Machine-learning estimates, not calculations

alpha-Al2O3 (R-3c), Ga at an Al site paired with Sr at an Al site; ML-predicted HSE06; neutral binding energy 0.15 eV
4H-SiC (P63mc), 1NN complex of substitutional P on the C site with the C monovacancy; ML-HSE06; binding energy of the neutral pair 1.81 eV
β-Ga2O3, S_O substitutional defect directly beside Mo occupying one Ga site; ML-predicted HSE06; charge-neutral pair binding energy 0.06 eV
silicon-I, substitutional arsenic impurity adjacent to vanadium at an interstitial site; estimated DFT-HSE06; association energy for neutral pair from neutral constituents (> 0 is attractive) 0.49 eV
HfSiO4 (I41/amd), F_i interstitial beside a Mg_Hf substitution; ML-predicted HSE06; energy gain upon Mg_Hf(0) + F_i(+1) → Mg_Hf–F_i(+1) 1.3 eV
β-Si3N4, Ba on Si's site next to Sn on Si's site; ML-predicted HSE06; binding energy when E_F lies at the valence band's top 0.3 eV
diamond-cubic Ge (Fd-3m), single P atom replacing Ge and the N interstitial on neighbouring sites; ML-estimated HSE06; charge-conserving binding energy for P_Ge(+1) + N_i(0) → P_Ge–N_i(+1) 0.42 eV
cubic In2O3, defect pair of interstitial Be and interstitial vanadium; ML-HSE06; complex binding energy (Be_i (q = +2) + vanadium_i (q = +1) + 2 e⁻ ⇌ (Be_i-vanadium_i) (q = +1), > 0 is attractive) 0.1 eV
ZB InP, nearest-neighbor pair of a K interstitial and Sn in place of one In atom; ML-predicted HSE06; complex binding energy with E_F at mid-gap -0.3 eV
rutile GeO2, 1NN complex of Mg occupying one Ge site with one F atom in place of a host O atom; ML-HSE06; binding energy of the neutral pair 4.11 eV
wurtzite AlN, O at a N site beside Na at an Al site; ML-HSE06; pair binding energy at total charge 0 1.73 eV
bulk 2H-WS2, Cl_S-Te_S pair; ML-HSE06; Fermi-level-dependent binding energy at the conduction band's bottom -0.01 eV
m-HfO2, Ni on Hf's site next to W on Hf's site; ML-estimated HSE06; binding energy (positive if they attract) (Fermi level at mid-gap) 1.14 eV
bulk hexagonal BN, nearest-neighbor pair of a Ni atom at an interstitial site and Ge replacing a B atom; ML-HSE06; binding energy (positive if they attract) (Fermi level at the conduction band's bottom) 0.76 eV
2H-WSe2, Zr on W's site next to interstitial Cl; ML-HSE06; complex binding energy with E_F at mid-gap 1.39 eV
CuAu-I ordered InGaAs2 (P-4m2), complex of a Nb atom occupying a Ga site and a Cl interstitial, an ordered alloy; ML-HSE06; binding energy (positive if they attract) (Nb_Ga(0) + Cl_i(+1) → Nb_Ga–Cl_i(+1)) 0.82 eV
cubic Sc2O3 (Ia-3), nearest-neighbour configuration of a vacancy left by a missing Sc atom and Sn occupying one Sc site; ML-predicted HSE06; binding energy of the +2 complex 0.13 eV
zinc-blende GaP, F at a P site next to In on the Ga site; ML-estimated HSE06; binding energy (positive if they attract) (F_P(+2) + In_Ga(0) → F_P–In_Ga(+2)) 0.34 eV
α-quartz SiO2, nearest-neighbor pair of a V_Si vacancy and Sc replacing a Si atom; ML-predicted HSE06; binding energy evaluated at the conduction band's bottom -1.42 eV
2H-MoS2 (P63/mmc), Cl substituting for S next to an O atom occupying a S site; ML-predicted HSE06; binding energy in the neutral charge state 0.17 eV
monoclinic ZrO2, first-neighbour pair formed by interstitial Mn and an empty Zr lattice site; estimated HSE06; binding energy for E_F pinned at mid-gap 4.48 eV
InGaZnO4 (P2/m), vacant In site in the first coordination shell of Br occupying one O site, an ordered alloy; ML-HSE06; binding energy (positive if they attract) (Br_O(+1) + v_In(0) → Br_O–v_In(+1)) 2.8 eV
rock-salt MgO, P_O-Ni_i complex; surrogate HSE06; binding energy evaluated at the conduction band's bottom 0.76 eV
HfZrO4 (Pc), scandium in place of one hafnium atom beside an iodine atom occupying an oxygen site, an ordered alloy; ML-estimated HSE06; defect-pair binding energy for I_O(-1) + Sc_Hf(-1) → I_O–Sc_Hf(-2) 0.34 eV
diamond (C), Fe substituting for C as a nearest neighbour of S at a site normally held by C; ML-estimated HSE06; binding energy with pair and constituents neutral 3.41 eV
wurtzite GaN, Hf occupying one Ga site next to Hf at a site normally held by Ga; ML-predicted HSE06; defect-pair binding energy for Hf_Ga(+1) + Hf_Ga(+1) → Hf_Ga–Hf_Ga(+2) -0.37 eV
Cu2O (Pn-3m), interstitial vanadium (V, which isn't a vacancy) next to interstitial vanadium (V, which isn't a vacancy); estimated HSE06; association energy (vanadium_i^{0} + vanadium_i^{1+} → (vanadium_i-vanadium_i)^{1+}, positive means attraction) 1.46 eV
hexagonal La2O3 (P-3m1), one F atom in place of a host O atom with the P-on-La substitution as its nearest neighbour; surrogate HSE06; binding energy associated with F_O(-1) + P_La(-3) → F_O–P_La(-4) 0.98 eV
gallium(III) antimonide, complex of interstitial vanadium and S on the Sb site; surrogate DFT-HSE06; E_bind (energy cost of separating the pair) for S_Sb⁻¹ + vanadium_i⁰ ⇌ (S_Sb–vanadium_i)⁻¹ 0.78 eV
wurtzite ZnO (P63mc), Mg_Zn-Si_O pair; ML-HSE06; binding energy (attraction positive) for Mg_Zn(0) + Si_O(+2) → Mg_Zn–Si_O(+2) -0.01 eV
cubic GaAs, nearest-neighbour pair of an extra H atom between lattice sites and interstitial Li; ML-predicted HSE06; binding energy (attraction positive) for H_i(+1) + Li_i(+1) → H_i–Li_i(+2) -0.23 eV
cubic Y2O3, Cd on Y's site next to interstitial Ni; ML-predicted HSE06; binding energy (positive if they attract) (Cd_Y(-1) + Ni_i(-2) → Cd_Y–Ni_i(-3)) 0.75 eV